Compound  Space group  Method  Remark  Top optical phonon [cm⁻¹]
tetragonal Sr6SiIr4C3  I4  ML-r²SCAN  without LO-TO splitting  1081